Machine-learning estimates, not calculations

| compound | theory | remark | result |
|---|---|---|---|
| β-Mo2N(001)/rock-salt NaH(100) junction | ML-predicted r2SCAN+rVV10 | this method failed a lab check: work of separation | work of separation (WoS) 1.2 J/m² |
| Pmmn Cu3Ge(001) on P21212 Pd7Se4(110) | ML-predicted r2SCAN+rVV10 | - | work of separation (WoS) 2.3 J/m² |
| hexagonal WC(11-20)/orthorhombic PdSi(011) junction | ML-predicted r2SCAN+rVV10 | - | work of separation (WoS) 3 J/m² |
| Mn5Si3-type Y5Si3(0001)/hexagonal CaIn2P2(0001) junction | ML-predicted r2SCAN+rVV10 | this method failed a lab check: work of separation | work of separation (WoS) 2.3 J/m² |
| hexagonal Nb2AlC(10-10)/fcc Th(111) junction | ML-predicted r2SCAN+rVV10 | - | work of separation (WoS) 2.4 J/m² |
| rock-salt InTe(111)/cubic SrTl(111) junction | ML-predicted r2SCAN+rVV10 | - | work of separation (WoS) 1.3 J/m² |
| fcc Pd(110)/orthorhombic LiC(101) junction | ML-predicted r2SCAN+rVV10 | this method failed a lab check: work of separation | work of separation (WoS) 1.7 J/m² |
| γ′-Cu3Al(001)/α-CdP2(100) junction | ML-predicted r2SCAN+rVV10 | this method failed a lab check: work of separation | work of separation (WoS) 1.3 J/m² |
| Pm-3m ZrRh3(110) on P4132 Nb3Al2C(110) | ML-predicted r2SCAN+rVV10 | - | work of separation (WoS) 5.1 J/m² |
| R-3m NiCl2(0001) on I-42m Cu2CdSnTe4(101) | ML-predicted r2SCAN+rVV10 | - | work of separation (WoS) 0.2 J/m² |
| fluorite-type PrH2(110)/orthorhombic PtSi(100) junction | ML-predicted r2SCAN+rVV10 | - | work of separation (WoS) 2.1 J/m² |
| Fd-3m NdPt2(110) on P-3m1 Cs2PtC2(10-10) | ML-predicted r2SCAN+rVV10 | this method failed a lab check: work of separation | work of separation (WoS) 0.8 J/m² |
| tetragonal Mo2B(001)/fluorite-type PtIn2(111) junction | ML-predicted r2SCAN+rVV10 | - | work of separation (WoS) 2.7 J/m² |
| P-6m2 WN(0001) on C2/m CuAl(10-1) | ML-predicted r2SCAN+rVV10 | - | work of separation (WoS) 4.7 J/m² |
| cubic Xe(100)/tetragonal BaO2(001) junction | ML-predicted r2SCAN+rVV10 | - | work of separation (WoS) 0.2 J/m² |
| P63/mmc CuScO2(11-20) on P4/nmm NdSF(001) | ML-predicted r2SCAN+rVV10 | - | work of separation (WoS) 1 J/m² |
| cubic SrHg(110)/hexagonal MoS2(0001) junction | ML-predicted r2SCAN+rVV10 | this method failed a lab check: work of separation | work of separation (WoS) 1 J/m² |
| tetragonal SrNb4O6(001)/NaTl-type LiGa(100) junction | ML-predicted r2SCAN+rVV10 | - | work of separation (WoS) 1.6 J/m² |
| monoclinic TaSb2(20-1)/trigonal ZrS2(0001) junction | ML-predicted r2SCAN+rVV10 | this method failed a lab check: work of separation | work of separation (WoS) 0.3 J/m² |
| cubic TiPtGe(110)/rock-salt LiH(100) junction | ML-predicted r2SCAN+rVV10 | - | work of separation (WoS) 1.2 J/m² |
| P21/m Zn3Mo2O9(001) on R-3m RbTmS2(0001) | ML-predicted r2SCAN+rVV10 | - | work of separation (WoS) 0.5 J/m² |
| rhombohedral Ti5Al2C3(0001)/emplectite BiCuS2(001) junction | ML-predicted r2SCAN+rVV10 | this method failed a lab check: work of separation | work of separation (WoS) 3.5 J/m² |
| Fe(110) coating on Nb-ended NbB2(0001) (aluminium diboride type) | ML-predicted r2SCAN+rVV10 | this method has passed no lab check, and failed one on pairs that react | interfacial cleavage energy 5.2 J/m² |
| I4/mmm La2O2Te(103) on P4/nmm LaCuOSe(100) | ML-predicted r2SCAN+rVV10 | - | work of separation (WoS) 1 J/m² |